Rough figures, taken from calculations and perturbed at random

approximate HSE06 predicts that As on N's site next to Mg on Ga's site in wurtzite GaN (P63mc) (remark: As_N–Mg_Ga can rearrange into a lower defect) has a binding energy (positive if they attract) (Fermi level at mid-gap) of -0.44 eV.

approximate HSE06 predicts that the Y_Hf–V_O center in ordered Hf0.5Zr0.5O2 (Pc) (long-range-ordered alloy) (remark: the host may rearrange around Y_Hf(+1)) has a binding energy (positive if they attract) (Fermi level at the host's own trapped hole's level) of 0.38 eV.

approximate HSE06 predicts that the Zr_Al–H_i center in wurtzite AlN has a binding energy (positive if they attract) (between neutral defects) of 3.17 eV.

approximate HSE06 gives the Sb_Si–Zn_Si center in diamond cubic Si (Fd-3m) a binding energy (positive if they attract) (Fermi level at the conduction band's bottom) of 0.96 eV.

approximate HSE06 predicts that the B_Si–P_Ge center in zinc-blende Si0.5Ge0.5 (F-43m) (long-range-ordered alloy) (remark: B_Si–P_Ge(0) can rearrange into a lower defect; B_Si(-1) can rearrange into a lower defect) has a binding energy (positive if they attract) (B_Si(-1) + P_Ge(+1) → B_Si–P_Ge(0)) of 0.24 eV.

approximate HSE06 gives Ga on In's site next to a vacancy of O in bixbyite In2O3 (Ia-3) a binding energy (positive if they attract) (Ga_In(0) + v_O(+2) → Ga_In–v_O(+2)) of 0.91 eV.

approximate HSE06 gives S on O's site next to a vacancy of Zn in wurtzite ZnO (P63mc) (remark: S_O–v_Zn can rearrange into a lower defect) a binding energy (positive if they attract) (S_O(0) + v_Zn(-2) → S_O–v_Zn(-2)) of 0.7 eV.

approximate HSE06 gives the F_O–F_O center in monoclinic ZrO2 (P21/c) a binding energy (positive if they attract) (F_O(+1) + F_O(+1) → F_O–F_O(+2)) of -0.36 eV.

approximate HSE06 predicts that the V_Sc–H_i center in C-type Sc2O3 (remark: the host may rearrange around v_Sc–H_i(+2); the host may rearrange around v_Sc(+1)) has a binding energy (positive if they attract) (v_Sc(+1) + H_i(+1) → v_Sc–H_i(+2)) of 0.93 eV.

approximate HSE06 gives O on C's site next to O on C's site in C (Fd-3m) a binding energy (positive if they attract) (O_C(-1) + O_C(0) → O_C–O_C(-1)) of 5.04 eV.

approximate HSE06 gives the Al_Si–Cl_C center in 4H-SiC a binding energy (positive if they attract) (Al_Si(-1) + Cl_C(-1) → Al_Si–Cl_C(-2)) of -0.24 eV.

approximate HSE06 gives Al on Hf's site next to interstitial H in monoclinic HfO2 (P21/c) a binding energy (positive if they attract) (Al_Hf(-1) + H_i(+1) → Al_Hf–H_i(0)) of 0.77 eV.

approximate HSE06 gives the N_O–Si_Al center in rhombohedral perovskite LaAlO3 a binding energy (positive if they attract) (N_O(-1) + Si_Al(+1) → N_O–Si_Al(0)) of 0.61 eV.

approximate HSE06 gives the V_O–V_Si center in α-quartz SiO2 (P3221) (remark: v_O–v_Si(-4) may not be converged; v_Si(-4) may not be converged) a binding energy (positive if they attract) (v_O(0) + v_Si(-4) → v_O–v_Si(-4)) of 0.94 eV.

approximate HSE06 gives N on O's site next to interstitial H in α-SnO (P4/nmm) a binding energy (positive if they attract) (N_O(-1) + H_i(+1) → N_O–H_i(0)) of 0.73 eV.

approximate HSE06 predicts that the C_B–O_N center in hexagonal BN has a binding energy (positive if they attract) (C_B(0) + O_N(0) → C_B–O_N(0)) of 1.37 eV.